{"formula": "Zr3Cu7Si2Ru12", "sg": "Cm", "xc": "ML-r2SCAN meta-GGA", "formation energy per atom [eV atom⁻¹]": -0.20}
{"formula": "Pt6Cu7", "sg": "I4/mmm", "case": "(110) face", "xc": "an ML model of the study of adsorption in HSE06 (starting from r2SCAN's structures)", "HSE06 adsorption energy of CO [eV]": -1.92}
{"formula": "WMnFe2", "sg": "Immm", "xc": "ML-r2SCAN meta-GGA", "intraband plasma frequency [eV]": 3.93}
{"formula": "LaSc2Te4", "sg": "C2/m", "xc": "ML-r2SCAN meta-GGA", "formation energy per atom [eV atom⁻¹]": -1.56}